Estimates for ideal, clean interfaces

Within surrogate r2SCAN+rVV10, a cubic LuIr<sub>2</sub>(111)/cubic ErMg(100) stack is found to have a work of separation of 4.09 J/m².
Within surrogate r2SCAN+rVV10, a hexagonal WC(10-10)/hexagonal BaAgP(10-10) stack (remark: this method failed a lab check: work of separation) is found to have a work of separation of 1.22 J/m².